Approximate values: calculated results with some random noise added.

For a vertical HfNI/phosphorene heterostructure of monolayers, approximate r²SCAN+rVV10 with HSE06 band edges gives the band offset CBM(HfNI) − CBM(phosphorene) as -0.3 eV.
As for substitutional Bi on Ge or Si sites at the Si0.5Ge0.5/Ge(001) interface (1.55×10¹⁴ per cm²) (remark: the alloy is an ordered stand-in), the segregation energy from bulk Ge with approximate r2SCAN comes out at about -0.01 eV.
The Φ_Bn shift that approximate r²SCAN (Ansatz, unrelaxed) assigns to indium replacing silicon at site 1 (surrounded by 3 Ti and 3 Si) in atomic plane 1 of sample 11 of an amorphous Ti0.50Si0.50 contact on silicon is about 0.11 eV.
As for Cr migration by the interstitial mechanism in TiO2 (P42/mnm, rutile, charge +3, unpaired electrons: 3) (remark: By the program's test, r2SCAN's top is a crossing of two electronic states, and not a smooth saddle), the barrier to migration in the [0 0 1] direction with approximate r2SCAN comes out at 1.53 eV.
As for a Mg_Si-N_O pair in quartz (SiO2) (P3221) (remark: Mg_Si–N_O can rearrange into a lower defect; the host may rearrange around Mg_Si(0)), the binding energy for neutral defects (energy released on pairing) with approximate HSE06 comes out at about 2.42 eV.
Checked the approximate r2SCAN impurity segregation energy (interface minus bulk Al0.25Ga0.75As) for Si in place of Al or Ga at the interface of Al0.25Ga0.75As on GaAs(001) (0.78×10¹⁴ per cm²) and got -0.06 eV.
[approximate r²SCAN+rVV10 with HSE06 band edges] The band offset VBM(BiOF) − VBM(SrS) for a film of tetragonal BiOF(001) on cubic SrS(100) is about -2.57 eV.
If approximate PBE0 is used for a C_O-Ge_Al pair in alpha-Al2O3 (R-3c) (remark: C_O–Ge_Al(+5) may not be converged; C_O(+4) may not be converged), the resulting binding energy for (C_O-Ge_Al)[+5] from C_O[+4] + Ge_Al[+1] (energy released on pairing) is -1.78 eV.
The approximate r2SCAN functional places the unrelaxed W_sep for a largely disordered HfNi gate on amorphous HfO2, with 7 interfacial O atoms per nm² (remark: a learned potential made the glass) at about 4.0 J/m2.
Evaluating the (+2/0) charge transition level above the VBM for a Si_Zr-Va_O pair in monoclinic ZrO2 with approximate HSE06 gives about 4.2 eV.
System: magnesium incorporated on aluminum, gallium or indium sites at the interface between In0.5Al0.5P and the In0.5Ga0.5P(001) substrate (1.55×10¹⁴ per cm²); functional: approximate r2SCAN; impurity segregation energy (interface minus bulk In0.5Al0.5P): -0.19 eV.
For reference, the approximate r2SCAN binding energy for (C_Si-K_i)[+1] from C_Si[0] + K_i[+1] (energy released on pairing) for a C_Si-K_i pair in α-quartz SiO2 is about 0.21 eV.
Within the approximate r2SCAN approximation, the binding energy for (Pt_Si-F_i)[0] from Pt_Si[-1] + F_i[+1] (energy released on pairing) for Pt on Si's site next to interstitial F in diamond cubic Si (Fd-3m) takes the value about 1.20 eV.
The Q (diffusion) obtained with approximate r2SCAN for migration of the Ta_Ni–Va_Ni pair in fcc Ni is about 2.46 eV.
We consider Ga on Al's site next to interstitial O in alpha-Al2O3 (R-3c), for which the approximate PBE0 (0/-2) charge transition level above the VBM is about 4.44 eV.
